ML-DFT (r2SCAN) predicts that the (110) surface of Mg$_{4}$SiP$_{4}$ in P-43m, no. 215 has an ionization potential of 4.72 eV. ML-DFT (r2SCAN) gives the (100) surface of AgInGa$_{4}$Te$_{8}$ in C2, no. 5 an ionization potential of 5.25 eV.